Approximate values: calculated results with some random noise added.

For a system consisting of N on As's site next to a vacancy of Ga in zinc-blende GaAs (F-43m) (remark: v_Ga can rearrange into a lower defect), the approximate HSE06 association energy (neutral pair from neutral constituents, energy released on pairing) is about 0.0 eV.
For the As_Ga–Sn_Ga pair in zinc-blende GaAs, we find the approximate HSE06 association energy (neutral pair from neutral constituents, energy released on pairing) to be -0.11 eV.
The table lists the approximate HSE06 association energy (neutral pair from neutral constituents, energy released on pairing) for the La_Hf–Ta_Hf pair in ordered Hf₀.₅Zr₀.₅O₂ (Pc, ordered alloy) as about 4.06 eV.
Checked the approximate HSE06 association energy (neutral pair from neutral constituents, energy released on pairing) for the N_C–O_C pair in cubic diamond (C) and got about 4.43 eV.
The association energy (neutral pair from neutral constituents, energy released on pairing) obtained with approximate HSE06 for P on Si's site next to Sb on Si's site in diamond cubic Si (Fd-3m) is 0.10 eV.
Method: approximate HSE06; property: association energy (neutral pair from neutral constituents, energy released on pairing); structure: the Hf_Zr–Hᵢ pair in monoclinic ZrO₂ (P2₁/c); value: -0.19 eV.
When the As_Ge–C_Ge pair in Ge-I is treated with approximate HSE06, the association energy (neutral pair from neutral constituents, energy released on pairing) is 0.2 eV.
For the Mg_Ga–Mg_Ga pair in cubic GaAs, the association energy (neutral pair from neutral constituents, energy released on pairing) expected from approximate HSE06 is 0.4 eV.
Property: association energy (neutral pair from neutral constituents, energy released on pairing); system: the Cd_Ga–Sn_Ga pair in wurtzite GaN; approximate HSE06 value: 2.5 eV.
Density functional theory with approximate HSE06 puts the association energy (neutral pair from neutral constituents, energy released on pairing) for the La_Hf–Hᵢ pair in HfO₂ (Pca2₁) at 4.72 eV.
The approximate HSE06 value of the association energy (neutral pair from neutral constituents, energy released on pairing) for the S_C–Cᵢ pair in 4H-SiC (P6₃mc) (remark: S_C–C_i(0) has rearranged away from the named sites) is about 2.44 eV.
